Estimated by a model fitted to DFT

ML-DFT-HSE06 gives interstitial beryllium paired with interstitial chromium in baddeleyite-type HfO$_2$ a pair binding energy (neutral pair from neutral constituents, positive if bound) of 0.74 eV.
ML-DFT-HSE06 gives aluminum on the silicon site paired with fluorine on the carbon site in 4H-SiC (space group No. 186) a pair binding energy (neutral pair from neutral constituents, positive if bound) of 4.09 eV.
ML-DFT-HSE06 gives molybdenum on the gallium site paired with interstitial lithium in β-Ga$_2$O$_3$ a pair binding energy (neutral pair from neutral constituents, positive if bound) of 0.08 eV.